ML-r2SCAN with HSE06 band edges predicts that the H_i defect in InZn2CuSe4 (I-42m) (in the growth regime where the defect forms most readily) (remark: further charges may be stable) has a formation energy with the Fermi level at midgap of 1.7 eV.
ML-HSE06+SOC gives the junction between HgxCd1−xSe (x = 0.25) and MgTe grown on GaSb(001) (remark: this method failed a lab check) an Ec(MgTe) - Ec(Hg0.25Cd0.75Se) of 1.7 eV.